These calculated values have been blurred a little, so none is exact

Crystal; System; Method; Result
monoclinic HfO2; W_Hf substitutional defect directly beside La at a site normally held by Hf; approximate HSE06; transition level above valence band (0/-1) 3.73 eV
Hf0.5Zr0.5O2 in hafnia's polar orthorhombic form, with Hf and Zr in alternate (001) planes; O vacancy; approximate HSE06; transition level above valence band (-1/-2) 5.25 eV